To the reader: each result here is what a machine-learned model estimates the named functional would give, not a calculation or measurement. Some random noise has been added.

For the In(101)/VSi-ended A15-type V3Si(001) stack with 4.6e14 atoms/cm² of Si between the layers (remark: this method has passed no lab check, and failed one on pairs that react), the ML-r2SCAN+rVV10 impurity-modified work of separation is 1.8 J/m2.
Method: ML-HSE06; property: incremental interstitial binding energy; structure: a single Mo interstitial added to a single P3V defect in Si (remark: all defects neutral); value: 2.5 eV.
For substitutional Sc on the Al site as a nearest neighbour of a single H atom replacing As in zinc-blende AlAs, we find the ML-HSE06 binding energy (cost of moving the two defects far apart, all species neutral) to be about 1.1 eV.
When the nearest-neighbour pair of Nb at an interstitial site and As substituting for Si in silicon (remark: all defects neutral) is treated with ML-HSE06, the defect-pair binding energy is about 1.0 eV.
With exchange and correlation described by ML-r2SCAN, the segregation energy (dopant energy at the best interface site minus that inside the semiconductor) for Sb on a host lattice site at the interface of V3Ge on Si(110) (remark: an idealized interface) is -1.26 eV.
For reference, the ML-r2SCAN dopant segregation energy for interstitial Mn at the plane of contact between Er and Si(110) (remark: an idealized interface) is -2.52 eV.
What does ML-HSE06 give for the defect-pair binding energy of Ge with B on the Ge sublattice sitting right next to Ru on a host lattice site (remark: all defects neutral)? 0.08 eV.
The predicted segregation energy (minimum dopant energy over interface sites minus its energy within the semiconductor) for Ir on Si(001) with an extra Hf atom between lattice sites at the interface (remark: an idealized interface), using ML-r2SCAN, is -4.12 eV.
The ML-HSE06 data give the neutral binding energy (referenced to the two isolated neutral defects, positive if pairing is favoured) for SiGe with a vacant Si site sitting right next to a single Mn atom replacing Si as 0.9 eV.
